Estimates, from a fitted model

For each compound: ML-estimated volume per atom [Å³ per atom]; ML-estimated compression modulus [GPa]; ML-estimated tensile modulus [GPa]; ML-estimated shear modulus [GPa]
As3Cu2H2N3ORb 16.31 28.8 40.9 16.0
Ag2V4Zn4O15 12.14 109 99 36.4
KFeC3SO4 [No. 198] 18.20 32.7 31.6 11.9
SrH4C5N2O5 10.84 24.2 32.7 12.9
FeAgTe6Se16O6F30 18.78 17.2 20.4 7.9
Cs4Mg3SrF12 17.17 44.0 61 25.0
Cs2CaMo2O8 19.77 28.6 39.0 15.4
Ce3Se4O12F 15.60 56 75 29.2
LiLa2VO6 12.35 100 124 49.7
CuGe [No. 62] 15.13 102 121 45.1
RbYPdO3 15.49 90 128 51
SnTeSe4 [No. 12] 26.8 33.0 40.8 16.6
Sr2EuSi2SeO10 13.65 94 113 42.7
Sr4PdO6 14.64 112 144 56
CoGa3C3 11.83 143 230 93
KMnH4Cl3N2 15.82 18.9 23.8 9.5
EuV2Ga20 17.95 76 98 37.2
NaBOBr2 22.4 15.6 19.7 7.9
Sr2Cr2Se5 23.2 52 67 26.5
Ba3Li2HfNF9 14.50 62 87 35.6
ZnNiCl4 22.0 24.0 31.6 11.8
H7MnN4 8.54 23.5 35.2 14.0
MoSe6O6F30 14.93 10.4 16.2 6.3
HoOs2 17.68 225 214 79